compound, symmetry, system, functional, remark, (+/0) level relative to the valence band maximum [eV]
MgBeTe2, P2/m, point defect V_Mg, ML-DFT-HSE06, further charges may be stable, 0.1
HgCdTe2, P-4m2, In on Cd's site, ML-r2SCAN+rVV10 with HSE06 band edges, further charges may be stable, 0.7
palmierite-type Ba3(PO4)2, -, point defect Ga_O, ML-r2SCAN with HSE06 band edges, further charges may be stable, 3.4
Mg2SiO4, Pnma, N on O's site, ML-DFT-HSE06, further charges may be stable, 1.0
SrSe3O10, P21/c, Br on O's site, ML-r2SCAN with HSE06 band edges, further charges may be stable, 2.5
MgPdPt2O6, Cmmm, interstitial H, ML-DFT-HSE06, further charges may be stable, 1.7
SrGa2C2S8, P21/c, point defect N_C, ML-r2SCAN with HSE06 band edges, further charges may be stable, 1.2
AlTaWO7, P21/c, point defect V_Ta, ML-r2SCAN with HSE06 band edges, further charges may be stable, 1.1